# Values estimated by a neural network for possibly hypothetical materials (not first-principles results)

## Os(0001) on top of YF3(111)
ML-r2SCAN+rVV10 with HSE06 band edges results
Ec − EF at the interface: 4.38 eV

## TiN(001) on top of LaOBr(001)
ML-r2SCAN+rVV10 with HSE06 band edges results
Ec − EF at the interface: 0.48 eV

## Pt(001) on top of LaPO4(001)
ML-r2SCAN+rVV10 with HSE06 band edges results
Ec − EF at the interface: 4.17 eV

## K(110) on LiF(001) (rock salt structure)
ML-r2SCAN+rVV10 with HSE06 band edges results
Ec − EF at the interface: 4.22 eV